Estimates from a network trained on simulations for known or invented materials (not simulated directly):

compound; space group; theory; states at the Fermi level [per eV per atom]
cubic MgZrCuZn; F-43m; ML-DFT-r2SCAN; 0.371
monoclinic Cr2Co5Ni3Pd4Pt10; C2; ML-DFT-r2SCAN; 0.80
orthorhombic SrLaPt10; Pmmm; ML-DFT-r2SCAN; 0.613
orthorhombic La2NbAg; Pmma; ML-DFT-r2SCAN; 0.96
rhombohedral ScNi3Al9; R32; ML-DFT-r2SCAN; 0.172
hexagonal YCu3Al2; P63/mmc; ML-DFT-r2SCAN; 0.334
orthorhombic Nb2Co6Ni7Pt22; Amm2; ML-DFT-r2SCAN; 0.688
tetragonal Y2Ge2O5Te2; I4/mmm; ML-r2SCAN+rVV10; 0.124
orthorhombic La2CuAl3; Fmmm; ML-DFT-r2SCAN; 0.77
rhombohedral CaLaBi2Ag4; R-3m; ML-DFT-r2SCAN; 0.342
Au2AlPd6; C2/m; ML-DFT-r2SCAN; 0.511
tetragonal Co4CuAl5; P4/mmm; ML-DFT-r2SCAN; 0.240